Estimates for ideal, clean interfaces

compound; method; remark; work of separation [J m⁻²]
LuMg (110) on AgScSe2 (10-14); ML-predicted r2SCAN+rVV10; this method failed a lab check: work of separation; 2.1
Fm-3m ThN(100) on C2/m Lu2Si2O7(110); ML-predicted r2SCAN+rVV10; this method failed a lab check: work of separation; 1.3